Surrogate-model predictions

| Compound | Symmetry | Case | Theory | Remark | Transition level ε(+1/+2) measured from the VBM [eV] |
|---|---|---|---|---|---|
| 4H-silicon carbide | P63mc | Au_C–N_Si center | ML-predicted HSE06 hybrid DFT | shallow levels aren't counted | 0.29 |